Machine-learning estimates, not calculations

formula  method  work of separation [J/m²]
Fm-3m PtIn2(111) on Im-3m Cs(110)  surrogate r²SCAN+rVV10  0.77